Estimated by a model fitted to DFT

When cubic BaSnO3(110) on a cubic Rb2Te(110) substrate is calculated with ML-r²SCAN+rVV10, the work of separation is 0.89 J m⁻².